Estimates for ideal, clean interfaces

{"compound": "bixbyite-type Pr2O3(100)/GaAs(100) interface", "method": "estimated r2SCAN+rVV10", "work of interfacial separation [J m⁻²]": 1.4}